A fitted model's guesses (not first-principles results).

K5Na5O10Sb2 in P-42m, tetragonal was studied in ML-HSE06, where its predicted band gap equals 3.29 eV. Within ML-DD-RSH-CAM with spin-orbit coupling, K3LiO12Ta4 in Im-3m, cubic is found to have a predicted band gap of 4.72 eV. Within ML-DD-r2SCANH with spin-orbit coupling, As2Cd2GaInSSe2Zn in Cm, monoclinic is found to have a predicted band gap of 1.26 eV. F10Ir3 in Pm, monoclinic was studied in ML-HSE06, where its predicted band gap equals 0.67 eV. Bi2CaS6Zr in C2/c, monoclinic was studied in ML-DD-r2SCANH with spin-orbit coupling, where its predicted band gap equals 2.08 eV. Within ML-HSE06, Ag3TbTe3 in R-3, rhombohedral (remark: 4f levels left out) is found to have a predicted band gap of 1.67 eV. Ca2NiIO6 in Pmmn was studied in ML-HSE06, where its predicted band gap equals 0.36 eV. Within ML-HSE06, BeK2Se2 in Cmmm, orthorhombic is found to have a predicted band gap of 3.37 eV. Within ML-HSE06, Nb3O10Pb2Rb in P3m1, trigonal is found to have a predicted band gap of 3.28 eV. Al2S3Sb3Sc4 in C2/c, monoclinic was studied in ML-HSE06, where its predicted band gap equals 0.00 eV. CsGe6K3Na2 in P-1, triclinic was studied in ML-HSE06, where its predicted band gap equals 1.53 eV. Within ML-HSE06+D3, KNa3Li2AlAs3 in P-1 is found to have a predicted band gap of 1.72 eV. Li2NbO6Ta in P4mm, tetragonal was studied in ML-HSE06, where its predicted band gap equals 3.40 eV. FeN2NbO in C222_1, orthorhombic was studied in ML-HSE06, where its predicted band gap equals 1.76 eV. Within ML-HSE06, BaH26C21N2O6 in C2/c, monoclinic is found to have a predicted band gap of 4.35 eV. Within ML-HSE06, O7Pb3Pt2 in R-3c, rhombohedral is found to have a predicted band gap of 2.10 eV. LaSBr in Pbca was studied in ML-HSE06+D3, where its predicted band gap equals 3.67 eV. AgCsSe4Sm2 in Cmcm, orthorhombic was studied in ML-GW (G₀W₀@HSE06) (remark: 4f levels left out), where its predicted band gap equals 2.51 eV. BaO8P2Si in P-3m1, trigonal was studied in ML-HSE06, where its predicted band gap equals 7.08 eV. Within ML-DD-RSH-CAM with spin-orbit coupling, Ge6S16V3 in P2_1/m, monoclinic is found to have a predicted band gap of 1.05 eV. NH4PO2N2H4 in P21 was studied in ML-HSE06, where its predicted band gap equals 6.38 eV. Within ML-HSE06, CuO6Ru2U in R3m, rhombohedral is found to have a predicted band gap of 1.01 eV. Within ML-HSE06, Cd2F2Se in I-4m2, tetragonal is found to have a predicted band gap of 1.78 eV. AuCa15Cs3Lu6O25 in Pm, monoclinic was studied in ML-HSE06, where its predicted band gap equals 2.86 eV. AsF6P in P-1, triclinic was studied in ML-HSE06, where its predicted band gap equals 6.20 eV. Ag3Ga4NaS8 in R-3m, rhombohedral was studied in ML-HSE06, where its predicted band gap equals 0.60 eV. GeO in Cmc2_1, orthorhombic was studied in ML-GW (G₀W₀@r2SCAN), where its predicted band gap equals 3.28 eV. Tc4Ge7 in P-4c2 was studied in ML-HSE06, where its predicted band gap equals 1.09 eV. CsI2K2LiO in I4mm, tetragonal was studied in ML-HSE06, where its predicted band gap equals 3.32 eV. Within ML-HSE06, BiZn6IO12 in Pa-3 is found to have a predicted band gap of 1.98 eV. Within ML-HSE06, AsBaF7 in P-1, triclinic is found to have a predicted band gap of 6.53 eV. Within ML-HSE06, Ag2AuBr6 in P-1 is found to have a predicted band gap of 0.58 eV.